Approximate values: calculated results with some random noise added.

The value we adopt for the approximate r²SCAN+rVV10 with HSE06 band edges conduction band offset of Cs₂PtCl₆ with respect to CrGeTe₃ of Fm-3m Cs2PtCl6(111) on R-3 CrGeTe3(0001) is about 0.94 eV.
For reference, the approximate hybrid DFT (HSE06) (+/2+) defect level above the top of the valence band for N on O's site next to a vacancy of Ga in InGaZnO4 (P2/m, an ordered alloy) (remark: the host may rearrange around N_O–v_Ga(+2); the host may rearrange around N_O–v_Ga(+1)) is 1.9 eV.
The unrelaxed interfacial separation energy per unit area that approximate DFT (r2SCAN) assigns to Ta₃In deposited on SiO₂ (remark: a learned potential made the glass) is 0.3 J/m2.
Entry for a calcium substitutional on zirconium next to a missing oxygen atom in baddeleyite (zirconium dioxide) (remark: the host may rearrange around Ca_Zr–v_O(+2); a lower state of Ca_Zr–v_O(+2) may be missing; the host may rearrange around Ca_Zr(0)): approximate DFT (r2SCAN) association energy (Ca_Zr⁰ + v_O²⁺ → (Ca_Zr-v_O)²⁺, positive means attraction) = about 1.04 eV.
Method: approximate hybrid DFT (HSE06); property: (+/2+) defect level below the bottom of the conduction band; structure: a titanium substitutional on zirconium next to a missing oxygen atom in m-zirconium dioxide; value: about 2.25 eV.
In this work, the valence band offset of PbZr₀.₂₅Sn₀.₇₅O₃ with respect to LaScO₃ for the junction between PbZrₓSn₁₋ₓO₃ (x = 0.25) and LaScO₃, (001) orientation, at the in-plane lattice constant of PbZr₀.₂₅Sn₀.₇₅O₃ at the approximate dielectric-dependent hybrid+SOC level is 0.87 eV.
We consider S for Si in plane 1 (site 1, with 4 Si as neighbours) at a contact of amorphous Ti0.33Si0.67 on Si, sample 3, for which the approximate r²SCAN (VASP, relaxed) E_seg relative to the bulk is -1.3 eV.
For substitutional P on Ge site 1 of plane 2, with 2 Ge and 2 Si nearest neighbors, in sample 2 of an amorphous Ti₀.₅₀(Si,Ge)0.50 contact to Si₀.₅Ge₀.₅, the approximate HSE06+SOC E_seg relative to the bulk is -0.63 eV.
The approximate DFT (r2SCAN) number for the migration barrier for 3D percolation of zinc hopping between interstitial positions in tetragonal zirconium dioxide (P4₂/nmc, +2 charge state) (remark: r2SCAN's barrier changed by +0.35 eV from the smaller supercell to the larger, so it may not be converged in the cell's size; With this defect the whole of the smaller supercell can distort from the tetragonal structure, and fall in r2SCAN by 0.3 eV; The lowest form's or the saddle's largest moves, in the smaller cell and then in HSE06, add up to over 0.8 Å, so HSE06's value is less sure) is 2.5 eV.
System: Zn in place of Ge or Si at the interface of Si0.5Ge0.5 on Si(111) (1.95×10¹⁴ per cm²) (remark: the alloy is an ordered stand-in); functional: approximate hybrid DFT (HSE06); energy change on moving the impurity from bulk silicon to the interface: about -0.6 eV.
The valence band offset of Si with respect to Ge₀.₉₆₈₇₅Sn₀.₀₃₁₂₅ obtained with approximate HSE06+SOC for the junction between Si and Ge₁₋ₓSnₓ (x = 0.03125), (001) orientation, at the in-plane lattice constant of Si₀.₅Ge₀.₅ is about -0.9 eV.
The approximate HSE06+SOC prediction for the change in electron Schottky barrier height of As substituting for Si in plane 5 (site 1, 4 Si neighbors) at the a-Mo₀.₃₃Si₀.₆₇/Si interface, sample 1 is about -0.81 eV.
We consider Ca on Hf's site next to N on O's site in monoclinic HfO2 (P21/c) (remark: the host may rearrange around Ca_Hf(0); the host may rearrange around N_O(+3)), for which the approximate DFT (r2SCAN) association energy (Ca_Hf⁰ + N_O³⁺ → (Ca_Hf-N_O)³⁺, positive means attraction) is 2.11 eV.
Here the valence band offset of B₄C with respect to Zn₂SiO₄ for α-Zn₂SiO₄(112̄0) covered by monoclinic B₄C(010) is given by approximate r²SCAN+rVV10 with HSE06 band edges as about 1.5 eV.
For I4/mmm Ca2ZnN2(110) on Pmc21 AlGaN2(010) [wurtzite (10-10)], the valence band offset of Ca₂ZnN₂ with respect to AlGaN₂ expected from approximate r²SCAN+rVV10 with HSE06 band edges is 0.52 eV.
In the case of vanadium in Ta at 900 K, the lowest site segregation energy ΔE_seg from approximate DFT (r2SCAN) is about -0.48 eV.
Within the approximate hybrid DFT (HSE06) approximation, the metastable (0/+) defect level below the bottom of the conduction band for a vacancy of Sb next to interstitial H in zinc-blende GaSb (F-43m) (remark: v_Sb–H_i can rearrange into a lower defect) takes the value 0.9 eV.
Approximate r²SCAN (VASP, unrelaxed) | Ga for Si in the film (site 1, with 2 Ti and 4 Si as neighbours) at a contact of amorphous Ti0.50Si0.50 on Si, sample 6 | E_seg relative to the bulk | -0.58 eV
